Within ML-r²SCAN+U, Zn$_{2}$Mn$_{2}$BaO$_{8}$ (Cm) (remark: without LO-TO splitting) is found to have a highest Γ-point phonon frequency of 871 cm⁻¹.
Within ML-r2SCAN meta-GGA, InAl$_{2}$LaCa$_{2}$O$_{8}$ (C2/c) (remark: without LO-TO splitting) is found to have a highest Γ-point phonon frequency of 855 cm⁻¹.
Within ML-r²SCAN+rVV10, ordered Ba$_{0.25}$Sr$_{0.75}$Gd$_{2}$Te$_{3}$Se (Pnma) (remark: without LO-TO splitting) is found to have a highest Γ-point phonon frequency of 193 cm⁻¹.
Within ML-r²SCAN+rVV10, TaFrP$_{2}$S$_{7}$ (P1) (remark: without LO-TO splitting) is found to have a highest Γ-point phonon frequency of 627 cm⁻¹.
Within ML-r²SCAN+rVV10, CuLaSrSe$_{3}$ (Cmcm) (remark: without LO-TO splitting) is found to have a highest Γ-point phonon frequency of 190 cm⁻¹.
Ga$_{2}$SrAs$_{2}$ (P2/m) was studied in ML-r2SCAN meta-GGA (remark: without LO-TO splitting), where its highest Γ-point phonon frequency equals 253 cm⁻¹.
K2AuBr2Cl2 (Fmmm) was studied in ML-r²SCAN+rVV10 (remark: without LO-TO splitting), where its highest Γ-point phonon frequency equals 275 cm⁻¹.
ordered Mg$_{0.5}$Hg$_{0.5}$SnAs$_{2}$ (I$\bar{4}$) was studied in ML-r²SCAN+rVV10 (remark: without LO-TO splitting), where its highest Γ-point phonon frequency equals 293 cm⁻¹.